Surrogate-model predictions for possibly hypothetical materials (not simulated directly):

Within ML-r2SCAN+rVV10 with HSE06 band edges, a film of CuZn(110) on MgSiN₂(100) is found to have a Schottky barrier Φn of 3.28 eV.
Within ML-r2SCAN+rVV10 with HSE06 band edges, a film of Re(0001) on NaF(001) is found to have a Schottky barrier Φn of 4.17 eV.
Within ML-r2SCAN+rVV10 with HSE06 band edges, a film of Al(001) on NaF(001) is found to have a Schottky barrier Φn of 2.99 eV.
Within ML-r2SCAN+rVV10 with HSE06 band edges, a film of Pb(111) on Hf-terminated SrHfO₃(010) is found to have a Schottky barrier Φn of 2.46 eV.
Within ML-r2SCAN+rVV10 with HSE06 band edges, a film of CuZn(110) on CaZrO₃(001) is found to have a Schottky barrier Φn of 1.93 eV.
Within ML-r2SCAN+rVV10 with HSE06 band edges, a film of Ir(111) on diamond-structured C(110) is found to have a Schottky barrier Φn of 4.13 eV.
Fe(110) on Ta2O5(111) (B-type pentoxide structure) was studied in ML-r2SCAN+rVV10 with HSE06 band edges, where its Schottky barrier Φn equals 0.91 eV.
a film of Tl(0001) on LaGaO₃(120) was studied in ML-r2SCAN+rVV10 with HSE06 band edges, where its Schottky barrier Φn equals 2.04 eV.
Within ML-r2SCAN+rVV10 with HSE06 band edges, a film of Re(0001) on Li₂O(111) is found to have a Schottky barrier Φn of 5.10 eV.
a film of TiAl(101) on BeAl₂O₄(100) was studied in ML-r2SCAN+rVV10 with HSE06 band edges, where its Schottky barrier Φn equals 4.45 eV.
a film of Al₃Sc(111) on BeO(11−20) was studied in ML-r2SCAN+rVV10 with HSE06 band edges, where its Schottky barrier Φn equals 4.63 eV.
a film of Cu(111) on YTaO₄(010) was studied in ML-r2SCAN+rVV10 with HSE06 band edges, where its Schottky barrier Φn equals 1.19 eV.
Within ML-r2SCAN+rVV10 with HSE06 band edges, Pt(001) on KCl(001) (rock salt structure) is found to have a Schottky barrier Φn of 3.32 eV.
a film of Cu₃Au(111) on β-gallia-structured Al₂O₃(100) was studied in ML-r2SCAN+rVV10 with HSE06 band edges, where its Schottky barrier Φn equals 3.03 eV.
Within ML-r2SCAN+rVV10 with HSE06 band edges, a film of Al(001) on Li₃PO₄(010) is found to have a Schottky barrier Φn of 3.69 eV.
Au(111) on CaZrO3(001) (orthorhombic perovskite structure) was studied in ML-r2SCAN+rVV10 with HSE06 band edges, where its Schottky barrier Φn equals 2.66 eV.